Estimates for ideal, clean interfaces

Within ML-predicted r²SCAN+rVV10, the cubic SrCl2(110)/monoclinic LaVO4(001) interface is found to have a work of separation of 0.67 J/m².
Within ML-predicted r²SCAN+rVV10, the cubic YH2(111)/tetragonal CuAlS2(101) interface (remark: this method failed a lab check: work of separation) is found to have a work of separation of 1.19 J/m².
Within ML-predicted r²SCAN+rVV10, the fcc Al(111)/orthorhombic AuSn4(001) interface is found to have a work of separation of 1.09 J/m².
Within ML-predicted r²SCAN+rVV10, P-31c Ti3O(10-10) on R-3c Ni3C(01-12) is found to have a work of separation of 5.03 J/m².
Within ML-predicted r²SCAN+rVV10, the orthorhombic ScGe(010)/cubic Li2AgSb(110) interface (remark: this method failed a lab check: work of separation) is found to have a work of separation of 1.17 J/m².
the monoclinic TaSe3(001)/cubic BeS(100) interface was studied in ML-predicted r²SCAN+rVV10 (remark: this method failed a lab check: work of separation), where its work of separation equals 0.38 J/m².
the α-Cr2O3(0001)/SiO2(101) [P4_12_12] interface was studied in ML-predicted r²SCAN+rVV10, where its work of separation equals 2.44 J/m².
Within ML-predicted r²SCAN+rVV10, the hexagonal Zr5Si3(10-10)/cubic ZrMo2(110) interface is found to have a work of separation of 5.28 J/m².
Within ML-predicted r²SCAN+rVV10, the rock-salt ThP(100)/bcc Ta(100) interface is found to have a work of separation of 2.58 J/m².
Within ML-predicted r²SCAN+rVV10, the tetragonal CoPt(100)/tetragonal Pd4S(100) interface is found to have a work of separation of 3.47 J/m².
the rhombohedral Y2C(0001)/trigonal CaMg2Bi2(0001) interface was studied in ML-predicted r²SCAN+rVV10 (remark: this method failed a lab check: work of separation), where its work of separation equals 1.35 J/m².
the cubic GeTe(110)/hexagonal YCuO2(11-20) interface was studied in ML-predicted r²SCAN+rVV10, where its work of separation equals 0.85 J/m².